Machine-learning estimates, not calculations

With surrogate HSE06, we obtain for Zn on Al's site next to interstitial O in alpha-Al2O3 (space group R-3c) (remark: shallow levels aren't counted) a (−/3−) CTL above the VBM of 4.65 eV.
With surrogate HSE06, we obtain for scandium substituting for indium neighboring an interstitial copper atom in bixbyite In2O3 (remark: shallow levels aren't counted) a (3+/2+) CTL above the VBM of 0.23 eV.
Calculations on fluorine interstitial migration in bulk 2H-WSe2 (charge state +1) with ML-predicted r2SCAN yield a migration barrier of 1.24 eV.
Calculations on nitrogen substituting for silicon neighboring an interstitial lithium atom in zinc blende Si0.5Ge0.5 (alloy in an ordered configuration) with ML-predicted HSE06 (remark: shallow levels aren't counted) yield a (+/0) CTL above the VBM of 0.04 eV.
Calculations on Sb migration by the interstitial mechanism in SiO2 (space group P3221) (α-quartz, charge +5) with surrogate HSE06 yield a migration barrier of 1.58 eV.
Calculations on magnesium substituting for calcium neighboring an interstitial nickel atom in cubic CaF2 with surrogate HSE06 (remark: shallow levels aren't counted) yield a (2+/+) CTL above the VBM of 3.57 eV.
With ML-estimated HSE06, we obtain for a substitutional silver impurity neighboring an interstitial chlorine atom in diamond cubic Si a binding energy of the complex ((Ag_{Si}–Cl_{i})^0 formed from Ag_{Si}^- + Cl_{i}^+, > 0 is attractive) of 1.28 eV.
With ML-HSE06, we obtain for a vacancy of Hf next to interstitial Cu in monoclinic HfO2 (space group P21/c) a binding energy of the complex ((V_{Hf}–Cu_{i})^+ formed from V_{Hf}^- + Cu_{i}^2+, > 0 is attractive) of 2.9 eV.
With estimated HSE06, we obtain for Al on Mo's site next to a vacancy of S in 2H-MoS2 (space group P63/mmc) (remark: shallow levels aren't counted) a (2−/3−) CTL below the CBM of 0.22 eV.
Calculations on scandium-vacancy-assisted migration of scandium-site tungsten in bixbyite Sc2O3 (charge state -2) with estimated HSE06 yield a migration barrier of 3.26 eV.
With ML-HSE06, we obtain for phosphorus substituting for zirconium neighboring titanium substituting for zirconium in monoclinic ZrO2 (space group P21/c) (remark: shallow levels aren't counted) a (2−/4−) CTL above the VBM of 5.05 eV.
With estimated HSE06, we obtain for S on As's site next to interstitial K in zinc-blende AlAs (space group F-43m) (remark: shallow levels aren't counted) a (2+/0) CTL above the VBM of 1.83 eV.
Calculations on oxygen substituting for carbon neighboring an interstitial fluorine atom in beta-SiC with estimated HSE06 yield a binding energy of the complex (p-type limit, EF = Ev, > 0 is attractive) of 1.14 eV.
Calculations on an interstitial iron atom neighboring an interstitial potassium atom in cubic Y2O3 (space group Ia-3) with ML-HSE06 yield a binding energy of the complex ((Fe_{i}–K_{i})^0 formed from Fe_{i}^0 + K_{i}^0, > 0 is attractive) of 0.35 eV.
Calculations on calcium substituting for gallium neighboring phosphorus substituting for oxygen in monoclinic Ga2O3 with ML-HSE06 yield a binding energy of the complex ((Ca_{Ga}–P_{O})^2+ formed from Ca_{Ga}^- + P_{O}^3+, > 0 is attractive) of 1.52 eV.
With ML-predicted r2SCAN, we obtain for zirconium interstitial migration in zinc blende ZnS (charge state 0) a migration barrier of 1.26 eV.
Calculations on selenium substituting for sulfur neighboring an interstitial oxygen atom in tungstenite (WS2) (space group P63/mmc) with ML-estimated HSE06 yield a binding energy of the complex ((Se_{S}–O_{i})^2- formed from Se_{S}^0 + O_{i}^2-, > 0 is attractive) of -0.04 eV.
Calculations on phosphorus substituting for zirconium neighboring strontium substituting for hafnium in ordered Hf0.5Zr0.5O2 (space group Pc) (alloy in an ordered configuration) with ML-estimated HSE06 yield a binding energy of the complex ((P_{Zr}–Sr_{Hf})^- formed from P_{Zr}^+ + Sr_{Hf}^2-, > 0 is attractive) of 1.08 eV.
With ML-HSE06, we obtain for zirconium substituting for aluminum neighboring an interstitial cobalt atom in 2H-AlN a binding energy of the complex ((Zr_{Al}–Co_{i})^- formed from Zr_{Al}^0 + Co_{i}^-, > 0 is attractive) of 1.35 eV.
With ML-estimated HSE06, we obtain for tin substituting for lanthanum neighboring strontium substituting for lanthanum in hexagonal La2O3 a binding energy of the complex ((Sn_{La}–Sr_{La})^2- formed from Sn_{La}^- + Sr_{La}^-, > 0 is attractive) of 0.01 eV.
With surrogate HSE06, we obtain for magnesium substituting for zinc neighboring niobium substituting for zinc in InGaZnO4 (space group P2/m) (alloy in an ordered configuration) (remark: shallow levels aren't counted) a (3+/2+) CTL above the VBM of 2.15 eV.
With ML-HSE06, we obtain for selenium substituting for oxygen neighboring an interstitial vanadium atom in rutile TiO2 (remark: shallow levels aren't counted) a (2+/+) CTL above the VBM of 2.62 eV.
Calculations on interstitial Cu next to interstitial Ni in wurtzite GaN (space group P63mc) with ML-estimated HSE06 yield a binding energy of the complex ((Cu_{i}–Ni_{i})^3+ formed from Cu_{i}^+ + Ni_{i}^2+, > 0 is attractive) of -0.7 eV.
With ML-HSE06, we obtain for Zn on Ga's site next to interstitial O in CuAu-I ordered InGaAs2 (space group P-4m2) (an ordered alloy) a binding energy of the complex (EF = Ev + Eg/2, > 0 is attractive) of 0.01 eV.